| compound | theory | remark | Vth shift [V] |
|---|---|---|---|
| a-SiO₂/a-HfO₂ (oxide layer: 75% Rb + 25% Lu) | ML-r²SCAN | a learned potential made the glass; this method failed a lab check; the HfO2 is largely crystalline | -1.687 |